These calculated values have been blurred a little, so none is exact

4H-silicon carbide, O in an interstitial position paired with an As-for-Si substitution
functional: approximate HSE06
binding energy (positive if they attract) (As_Si(+1) + O_i(0) → As_Si–O_i(+1)): 0.24 eV